Na$_{2}$PdF$_{5}$ (C2/c, no. 15) was studied in ML-r²SCAN+rVV10, where its bulk modulus equals 44 GPa. Within ML-DFT (r2SCAN), MgAu8Ge2 (C2/m) is found to have a bulk modulus of 110 GPa. Within ML-r²SCAN+rVV10, MgSn$_{3}$Te$_{4}$ (Cmmm, no. 65) is found to have a bulk modulus of 47 GPa. NiCu$_{3}$Zn$_{2}$ (C2/m, no. 12) was studied in ML-DFT (r2SCAN), where its bulk modulus equals 154 GPa.